Neural-network predictions for known or invented materials (not first-principles results).

Compound & Symmetry & System & Method & Site-exchange energy for two neighboring atoms [eV] \\
\hline
Dy$_2$Mg$_5$UIn$_2$ & P-4m2 & Mg–U antisite pair, charge: 0 & ML-r2SCAN & 0.3 \\
TiFeC2 & R-3m & Fe and Ti on each other's sites, charge: 0 & ML-r2SCAN & 1.6 \\
BaPb$_3$O & P4/nmm & Pb–Ba antisite pair, charge: 0 & ML-r2SCAN & 1.9 \\
Ti$_4$Si$_4$RhAu & R-3 & Ti–Au antisite pair, charge: 0 & ML-r2SCAN & 1.6 \\
BiSc$_3$O$_6$ & P2$_1$/m & Sc–Bi antisite pair, charge: 0 & ML-r2SCAN & 1.2 \\
Zn3AlAs3 & P2/m & As and Al on each other's sites, charge: 0 & ML-r2SCAN+rVV10 & 2.2 \\
YTe2 & P-3m1 & Y and Te on each other's sites, charge: 0 & ML-r2SCAN+rVV10 & 3.1 \\
PbBiAlTiO6 & P4/m & Bi–Ti antisite pair, charge: 0 & ML-r2SCAN & 1.8 \\
Hf4Co4Si7 & I4/mmm & Co and Si on each other's sites, charge: 0 & ML-r2SCAN & 1.9 \\
WAsPSe$_2$ & P3m1 & W–P antisite pair, charge: 0 & ML-r2SCAN+rVV10 & 5.1 \\
Pd$_8$Te$_2$Se & C2/m & Pd–Te antisite pair, charge: 0 & ML-r2SCAN & 1.8 \\
Y3MgAlOsAu & P-4m2 & Au and Al on each other's sites, charge: 0 & ML-r2SCAN & 0.2 \\